Surrogate-model predictions

Compound; Method; Remark; Work of separation [J/m²]
AuSn(10-11)/TeO3(12-32) junction; estimated r2SCAN+rVV10; this method failed a lab check: work of separation; 2.41
Pmmn CuTe(001) on Fm-3m YSe(100); estimated r2SCAN+rVV10; -; 1.06
Pm-3m SrHg(110) on Immm K2PtS2(011); estimated r2SCAN+rVV10; this method failed a lab check: work of separation; 0.54
BaO-terminated BaSnO3(001) (cubic perovskite structure) with a CuAu(101) overlayer; estimated r2SCAN+rVV10; this method failed a lab check: a work of adhesion's change between two substrates; 0.7
Pd4S(110)/NaBr(100) junction; estimated r2SCAN+rVV10; this method failed a lab check: work of separation; 0.72
YGe(010)/BaMg2Sb2(0001) junction; estimated r2SCAN+rVV10; this method failed a lab check: work of separation; 1.31
Er(0001)/PtGe(001) junction; estimated r2SCAN+rVV10; -; 3.68
Im-3m Nb(110) on I-43d Cu15Si4(110); estimated r2SCAN+rVV10; -; 3.88